Approximate values from a learned model for possibly hypothetical materials.

We ran ML-HSE06 with spin–orbit coupling on the AlGaAs (Al content 50%)–SiGe (Ge content 59.375%) heterointerface, (110) orientation, at the in-plane lattice constant of Ge (remark: this method failed a lab check) and found that its valence band offset ΔEv (positive if lower in Si0.40625Ge0.59375) is -0.62 eV.

When the amorphous Ho2O3/Ge interface is calculated with ML-r2SCAN with hybrid band edges (remark: a learned potential made the glass; this method failed a lab check; 4f levels left out), the CBO (Ho2O3 relative to Ge) is 2.42 eV.

We ran ML-HSE on tetragonal Na2CoP2O7 and found that its predicted band gap is 5.12 eV.

When SrSiO3(11-1) (C2/c) covered by BP(110) (F-43m) is calculated with ML-r2SCAN+rVV10 with HSE06 band edges, the valence band offset ΔEv (positive if lower in SrSiO3) is 3.38 eV.

When Sr4IrTaO8 in Cmmm, no. 65 is calculated with ML-r2SCAN+U, the predicted band gap is 2.17 eV.

When amorphous HfO2-SiO2-Nb2O5 (31 mol% SiO2 and 7 mol% Nb2O5, balance HfO2) is calculated with ML-r²SCAN (remark: a learned potential made the glass), the total dielectric constant (electronic + ionic) is 13.2.

When amorphous Hf0.94Ta0.06O0.81N0.81 is calculated with ML-r2SCAN+rVV10 (remark: a learned potential made the glass), the Young's modulus of elasticity is 167 GPa.

We ran ML-r²SCAN on the MgZr8N4(0 1 0) surface in Pbcm, no. 57 and found that its vacuum work function is 3.28 eV.

We ran ML-r2SCAN with HSE06 band edges on a GdSi2/diamond(111) Schottky junction (remark: this method failed a lab check; 4f levels left out) and found that its electron barrier height is 4.11 eV.

We ran ML-r2SCAN+rVV10 on the CaIn2SiAs4(1 1 0) surface in I-42m, no. 121 (from the bulk band edges) and found that its ionisation energy is 4.68 eV.

When AlO(ONa) in bilayer form is calculated with ML-r2SCAN+rVV10 (remark: this method failed a lab check), the separation energy per unit area is 0.373 J/m^2.

We ran ML-r²SCAN on paired In-on-Al and Al-on-In antisites in Al2Y5In9 in P4/nmm, no. 129 (charge: 0) and found that its defect formation energy E_form of a closely spaced antisite pair is 0.23 eV.

We ran ML-r2SCAN+U on the Ac3NbO5(OH)3(0 0 1) surface in P2_1/m, no. 11 and found that its γ_surf is 0.53 J/m^2.

When Y3Pd2Zn2P4 in Immm, no. 71 is calculated with ML-r²SCAN, the ΔHf is -1.13 eV/atom.

When amorphous TiO2-Al2O3-Bi2O3 (23.6 mol% Al2O3 and 15.3 mol% Bi2O3, balance TiO2) is calculated with ML-r2SCAN+rVV10 (remark: a learned potential made the glass), the mass density is 5.09 g/cm³.

When Ag2BaGeS4(001) (I-42m) covered by Y2O3(110) (Ia-3) is calculated with ML-r2SCAN+rVV10 with HSE06 band edges, the valence band offset ΔEv (positive if lower in Ag2BaGeS4) is -2.03 eV.

When Mg6Nb9B5 in P-1 is calculated with ML-r2SCAN, quasi-harmonic to first order, the r2SCAN-calculated average linear thermal expansivity at T = 300 K is 8.6 10⁻⁶/K.

When Ba12AlSO13F7 in C2/m (at 300 K) is calculated with ML-r²SCAN, the lattice thermal conductivity without isotope scattering is 0.88 W/(m·K).

We ran ML-r2SCAN+rVV10 with HSE06 band edges on antisite Bi on the Ba sublattice in Ba2Y6Al3BiTe12S5 in P-1, no. 2 (remark: further charges may be stable) and found that its trap level Et − Ev (+/0) is 1.14 eV.

We ran ML-HSE06 with spin–orbit coupling on the GaSb–In0.5625Al0.4375As0.375Sb0.625 heterointerface, (110) orientation, at the in-plane lattice constant of InAs (remark: this method failed a lab check) and found that its valence band offset ΔEv (positive if lower in In0.5625Al0.4375As0.375Sb0.625) is 0.31 eV.

We ran ML-r2SCAN with HSE06 band edges on Sn on In's site in Ba3In2O6 in I4/mmm (remark: further charges may be stable) and found that its trap level Et − Ev (+/0) is 2.06 eV.

We ran ML-r²SCAN on the (01-11) surface of Rb2PtF6 in P-3m1 (from the bulk band edges) and found that its ionisation energy is 7.59 eV.

We ran ML-r²SCAN on Na2HfAg2S4 in Cc, no. 9 and found that its hole eff. mass is 1.13 m₀.

When Cs2Lu(CO3)(PO4) in P2_1/m, no. 11 is calculated with ML-r²SCAN, the electron effective mass m* is 0.56 m₀.

When the BiYO3–BaSnO3 heterointerface, (001) orientation, at the in-plane lattice constant of BaTiO3 is calculated with an ML model of a dielectric-dependent hybrid with spin–orbit coupling (remark: this method failed a lab check), the valence band offset ΔEv (positive if lower in BaSnO3) is 1.74 eV.

When Li4PN3 in Cc, no. 9 is calculated with ML-HSE, the predicted band gap is 4.34 eV.

We ran ML-PBE0 on In2MgSnO6 in P2_1/c, no. 14 and found that its predicted band gap is 4.16 eV.

We ran ML-r²SCAN on a neutral N-site vacancy in Ca3MoN4 in Pmn2_1, no. 31 (N-rich) and found that its E_form is 3.43 eV.

When AcLa3S6 in P2_1/m, no. 11 is calculated with ML-r²SCAN, the static dielectric constant is 16.0.

When vacancy-mediated Sr self-diffusion in SrGeOSe2 in P2_12_12_1, no. 19 (ion charge: 2, path: the easiest) is calculated with ML-HSE06 on a learned potential's paths, the diffusion energy barrier is 0.82 eV.

We ran ML-r²SCAN on Co dissolved in Pd at 550 K and found that its GB segregation free energy is -0.17 eV.

When AlSnS3 in R-3 (temperature: 300) is calculated with ML-r2SCAN+rVV10, the mean κ_lat at 300 K with no phonon–isotope scattering (r2SCAN phonon BTE) is 5.7 W/(m·K).